Machine-learning estimates, not calculations

The Co_i defect next to a vacancy on the O sublattice in theta-Al2O3 was studied in surrogate HSE06, where its binding energy of the +1 complex equals 0.8 eV.